Surrogate-model predictions

Fm-3m ScSb(100) on Pmmm KAuO2(010) by ML-estimated r²SCAN+rVV10 (remark: this method failed a lab check: work of separation) -> separation work 0.25 J m⁻²
Zn(10$\bar{1}$0) grown on MgPd(100) by ML-estimated r²SCAN+rVV10 -> separation work 2.82 J m⁻²
CuS(0001) grown on PdCu$_3$(111) by ML-estimated r²SCAN+rVV10 -> separation work 1.95 J m⁻²
LaH$_2$(111) grown on Zr$_2$Ni(110) by ML-estimated r²SCAN+rVV10 -> separation work 1.97 J m⁻²
Ag(110) grown on NdRhO$_3$(001) by ML-estimated r²SCAN+rVV10 (remark: this method failed a lab check: work of separation) -> separation work 1.6 J m⁻²
Cu$_2$ZnSiTe$_4$(001) grown on SnF$_4$(001) by ML-estimated r²SCAN+rVV10 -> separation work 0.45 J m⁻²
Ta$_6$S(10$\bar{1}$) grown on CuCl(110) by ML-estimated r²SCAN+rVV10 (remark: this method failed a lab check: work of separation) -> separation work 2.04 J m⁻²
RbAgO(110) grown on MgTe$_2$O$_5$(010) by ML-estimated r²SCAN+rVV10 -> separation work 0.7 J m⁻²
BaZrO$_3$(110) grown on MgSiAs$_2$(101) by ML-estimated r²SCAN+rVV10 -> separation work 1.19 J m⁻²
Fm$\bar{3}$m thallium hexachloroplatinate (110) grown on Amm2 barium titanate (010) by ML-estimated r²SCAN+rVV10 -> separation work 0.4 J m⁻²
YCuS$_2$(100) grown on K$_2$MgH$_4$(001) by ML-estimated r²SCAN+rVV10 -> separation work 0.35 J m⁻²
P4/mmm FePt(001) on Fm-3m HfN(100) by ML-estimated r²SCAN+rVV10 -> separation work 2.84 J m⁻²
Pd$_2$B(010) grown on CrO$_2$(100) by ML-estimated r²SCAN+rVV10 -> separation work 1.49 J m⁻²
Nb(100) grown on Nb$_3$Te$_4$(10$\bar{1}$0) by ML-estimated r²SCAN+rVV10 -> separation work 2.43 J m⁻²
NdMg$_2$(111) grown on YbIn(111) by ML-estimated r²SCAN+rVV10 -> separation work 2 J m⁻²
Fddd TiGe2(010) on Fm-3m NiSi2(111) by ML-estimated r²SCAN+rVV10 -> separation work 1.76 J m⁻²
Im-3m Mo(110) on I4/mmm MoSi2(101) by ML-estimated r²SCAN+rVV10 -> separation work 4.36 J m⁻²
Fm-3m PtIn2(110) on Fm-3m LaSb(100) by ML-estimated r²SCAN+rVV10 -> separation work 1.28 J m⁻²
TiSb$_2$(101) grown on WB(112) by ML-estimated r²SCAN+rVV10 -> separation work 2.45 J m⁻²
Ru$_7$B$_3$(0001) grown on CoSi$_2$(111) by ML-estimated r²SCAN+rVV10 -> separation work 4.72 J m⁻²
BaNbO$_3$(100) grown on BiInO$_3$(110) by ML-estimated r²SCAN+rVV10 (remark: this method failed a lab check: work of separation) -> separation work 2.09 J m⁻²
P42/ncm AuI(001) on Pm-3m Ca3BiN(100) by ML-estimated r²SCAN+rVV10 -> separation work 0.59 J m⁻²
Hf(10$\bar{1}$1) grown on Ni$_3$N(11$\bar{2}$1) by ML-estimated r²SCAN+rVV10 -> separation work 5.75 J m⁻²
AlInN$_2$(100) [wurtzite (11-20)] grown on CaZrO$_3$(010) by ML-estimated r²SCAN+rVV10 -> separation work 2.74 J m⁻²